Surrogate-model predictions

Calculations on P63/mmc MnBi(10-10) on a P3m1 CuScS2(11-20) substrate with estimated r2SCAN+rVV10 (remark: this method failed a lab check: work of separation) yield a work of separation (WoS) of 0.7 J/m^2.

With estimated r2SCAN+rVV10, we obtain for the interface between Pt(001) and NiSi(011) (remark: this method has passed no lab check, and failed one on pairs that react) an interfacial cleavage energy of 4.4 J/m^2.

With estimated r2SCAN+rVV10, we obtain for P6/mmm YCu5(10-10) on a Pbam Ru5Si3(010) substrate a work of separation (WoS) of 3.8 J/m^2.

Calculations on Fm-3m Co2MnAl(100) on Fm-3m LaSb(100) with estimated r2SCAN+rVV10 yield a work of separation (WoS) of 2.1 J/m^2.

Calculations on Pm-3n Mo3Ga(110) on Pm-3m Ti3AlN(100) with estimated r2SCAN+rVV10 yield a work of separation (WoS) of 3.7 J/m^2.

With estimated r2SCAN+rVV10, we obtain for P63/mmc MnAs(10-10) on P63/mmc SrAgP(0001) (remark: this method failed a lab check: work of separation) a work of separation (WoS) of 0.9 J/m^2.

Calculations on P-3m1 TiTe2(0001) on a Pnnm RuP2(010) substrate with estimated r2SCAN+rVV10 (remark: this method failed a lab check: work of separation) yield a work of separation (WoS) of 0.5 J/m^2.

With estimated r2SCAN+rVV10, we obtain for Im-3m W(110) on a Cmmm Nb5B6(010) substrate a work of separation (WoS) of 5.1 J/m^2.

With estimated r2SCAN+rVV10, we obtain for Fm-3m Co2MnAl(110) on a Fd-3m SrPd2(100) substrate a work of separation (WoS) of 2.8 J/m^2.

With estimated r2SCAN+rVV10, we obtain for the interface between In(101) and LaPO4(001) (remark: this method failed a lab check: a work of adhesion's change between two substrates) an interfacial cleavage energy of 0.5 J/m^2.

Calculations on I4/mmm VNi3(112) on a F-43m BP(110) substrate with estimated r2SCAN+rVV10 (remark: this method failed a lab check: work of separation) yield a work of separation (WoS) of 3.6 J/m^2.

With estimated r2SCAN+rVV10, we obtain for Fm-3m CaS(100) on a P-3m1 CaI2(0001) substrate a work of separation (WoS) of 0.2 J/m^2.

With estimated r2SCAN+rVV10, we obtain for F-43m AlP(110) on a Fm-3m K2SnCl6(110) substrate a work of separation (WoS) of 0.4 J/m^2.

With estimated r2SCAN+rVV10, we obtain for P-3m1 Ni2In3(01-11) on F-43m ZnTe(100) (remark: this method failed a lab check: work of separation) a work of separation (WoS) of 1 J/m^2.

Calculations on P4/mbm Nb3B2(100) on a Fddd Ag2SeO4(001) substrate with estimated r2SCAN+rVV10 (remark: this method failed a lab check: work of separation) yield a work of separation (WoS) of 4.2 J/m^2.

Calculations on Pnma Sr2Sn(001) on a Fd-3m Ge(100) substrate with estimated r2SCAN+rVV10 yield a work of separation (WoS) of 1.7 J/m^2.

Calculations on Imm2 Cu2SnTe3(010) on a Pm-3m CsPbBr3(100) substrate with estimated r2SCAN+rVV10 (remark: this method failed a lab check: work of separation) yield a work of separation (WoS) of 0.3 J/m^2.

With estimated r2SCAN+rVV10, we obtain for P-3m1 TiS2(0001) on Cmcm BaZnOS(110) a work of separation (WoS) of 0.6 J/m^2.

With estimated r2SCAN+rVV10, we obtain for Pnnm FeAs2(001) on a R-3m CsICl2(01-12) substrate a work of separation (WoS) of 1 J/m^2.

Calculations on P63/mmc Nd(0001) on a P4/mbm Ta3B2(110) substrate with estimated r2SCAN+rVV10 yield a work of separation (WoS) of 3.5 J/m^2.

Calculations on Pnma Pt2Ge3(100) on a Pm-3m Ti3AlC(100) substrate with estimated r2SCAN+rVV10 yield a work of separation (WoS) of 3.7 J/m^2.

With estimated r2SCAN+rVV10, we obtain for Pm-3m PrB6(111) on P63/mmc Lu(0001) a work of separation (WoS) of 2.9 J/m^2.

With estimated r2SCAN+rVV10, we obtain for P-3m1 Pr2O3(0001) on a F-43m AlAs(111)B substrate a work of separation (WoS) of 1.5 J/m^2.

With estimated r2SCAN+rVV10, we obtain for P63/mmc Zr(0001) on a C2/m TaAs2(20-1) substrate a work of separation (WoS) of 3.9 J/m^2.